Predictions of a model fitted to DFT for materials that may not exist (not simulated directly):

Calculations on Be2 Hg1 Se3 [Fdd2] with ML-hybrid DFT (HSE06) yield an electronic part of the relative permittivity (εel) of 6.70. With ML-r2SCAN+rVV10, we obtain for Fd-3m NdPt2(100) on Ima2 Ca2Ga2O5(010) (remark: this method failed a lab check) a work of separation W_sep of 2.36 J/m2. Calculations on amorphous magnesium silicon titanium oxide (Si/(Mg+Si+Ti) = 0.32, Ti/(Mg+Si+Ti) = 0.27) with an ML model of a learned potential yield a ρ of 3.12 g/cm^3. Calculations on ScGa2 on SiGe(110) with ML-DFT (r2SCAN) yield an interfacial energy of 0.59 J/m2. Calculations on As3 In1 Pd3 [P63/mmc] with ML-r2SCAN+rVV10 yield an estimated electronic band gap of 0.00 eV. With ML-hybrid DFT (HSE06), we obtain for Li4CaMg3H12 [Pnma] an electronic part of the relative permittivity (εel) of 3.73. With ML-r2SCAN+rVV10, we obtain for a-SiZrON (32.4 at.% Si, 2.1 at.% Zr, 59 at.% O and 6.6 at.% N) (remark: a learned potential made the glass) a Young's modulus E of 82 GPa. With ML-DFT (r2SCAN), we obtain for C in Mo at 600 K a Gibbs free energy of grain boundary segregation of -2.26 eV. Calculations on Hf8 N1 O32 Sn7 [Fmmm] with ML-DFT (r2SCAN) yield an electronic part of the relative permittivity (εel) of 4.92. Calculations on a dilute solid solution of phosphorus in iridium (Ir) [Fm-3m] with ML-DFT (r2SCAN) yield a heat of solution with respect to the pure elemental solute of 1.24 eV. With ML-r2SCAN+rVV10 with HSE06 band edges, we obtain for I4/mmm Bi2O2Se(101) on P-421m AgYTe2(100) a valence band lineup (Bi2O2Se measured from AgYTe2) of 0.11 eV. With ML-DFT (r2SCAN), we obtain for YAg on gallium arsenide (100) an interfacial energy of -1.43 J/m2. Calculations on amorphous gallium zinc oxide (Zn/(Ga+Zn) = 0.49) with ML-r2SCAN+rVV10 (remark: a learned potential made the glass) yield a ΔEf of -1.81 eV per atom. Calculations on Co1 Nb2 O8 Sr2 [C2/c] with ML-r2SCAN+U yield an average electron effective mass of 5.2 m_0. With ML-r2SCAN+U, we obtain for Na2NiSnF8 [Cmmm] an average electron effective mass of 0.74 m_0. Calculations on the cubic rubidium bromide (100)/cubic lead telluride (100) heterointerface with ML-r2SCAN+rVV10 with HSE06 band edges yield a valence band lineup (RbBr measured from PbTe) of -2.48 eV.